# Predictions of a model fitted to DFT for possibly hypothetical materials (not calculations)

We ran ML-DFT-r2SCAN on a-Hf0.55P0.34Y0.11O2.12 (remark: a learned potential made the glass) and found that its static relative permittivity is 11.6. We ran ML-HSE06, on the structure from r2SCAN+U on NbSnO4 (space group C2/m) and found that its high-frequency dielectric constant is 4.98. We ran ML-r2SCAN+rVV10 with HSE06 band edges on Pt (001) bonded to BeAl2O4 (101) and found that its n-type barrier height is 5.23 eV. When TlSeBr (space group Pmmn) is calculated with ML-r2SCAN+rVV10, the r2SCAN-BTE orientationally averaged lattice thermal conductivity at 300 K in the isotopically pure limit is 0.68 W m⁻¹ K⁻¹. When Nb21Co3Ni6S32 (space group P-6) is calculated with ML-DFT-HSE06, the estimated band gap is 0.04 eV. When a-Te0.91Se0.09 is calculated with an ML model of a learned potential, the dens. is 5.78 g/cm3. We ran ML-DFT-HSE06 on the (011) surface of SiTe2 (space group Fdd2) (from the bulk band edges) and found that its VBM depth below vacuum is 5.85 eV. When the point defect Zr_Y in yttrium trifluoride (space group P-3c1) is calculated with ML-r2SCAN with HSE06 band edges (remark: further charges may be stable), the E(1+/0) - E_VBM is 7.41 eV.